## Pr2Be2TiO7 [P-421m], (111) surface, from the bulk band edges
ML-r2SCAN meta-GGA results
remark: 4f levels left out
valence band maximum below the vacuum level: 6.3 eV

## Zr3Ru on top of a-SiO2
ML-r2SCAN meta-GGA results
remark: a learned potential made the glass; this method failed a lab check
WF_eff: 3.6 eV

## ReZrB4(1 5 1) [Cmmm, orthorhombic]
ML-RPBE results
RPBE adsorption energy of O: -1.4 eV

## SnTb4Se3(1 1 2) [I4/mmm, tetragonal]
ML-RPBE results
RPBE adsorption energy of H: 0.1 eV

## Ir (111)/Bi2O3 (−101) interface
ML-r²SCAN+rVV10 with HSE06 band edges results
φBn: 1.8 eV

## LiCaInN2 [P21/c], (10-2) surface
ML-r2SCAN meta-GGA results
valence band maximum below the vacuum level: 3.5 eV

## SrZr0.25Sn0.75O3/Ba0.5Pb0.5TiO3 heterojunction, strained to SrTiO3 (001)
an ML model of a dielectric-dependent hybrid with spin–orbit coupling results
remark: this method failed a lab check
valence band offset of SrZr0.25Sn0.75O3 with respect to Ba0.5Pb0.5TiO3: -1.7 eV

## Pd (111)/rutile-type TiO2 (110) interface
ML-r²SCAN+rVV10 with HSE06 band edges results
φBn: 0.7 eV

## Cu2Si4O9 [P2_1/c, monoclinic]
ML-PBEsol+U results
static dielectric constant ε0: 5.3

## iron platinum(1 1 1) [Pmma, orthorhombic]
ML-r2SCAN meta-GGA results
surface energy per unit area: 2.0 J/m2

## Li3MnTi2Ta2O12 [Pn-3]
ML-HSE06 hybrid DFT results
remark: without LO-TO splitting
highest Γ-point phonon frequency: 872 cm^-1

## CrAgTe2 [P-3m1, trigonal]
ML-r²SCAN, quasi-harmonic to first order results
mean linear thermal expansion coefficient at 300 K from r2SCAN: 19 ppm/K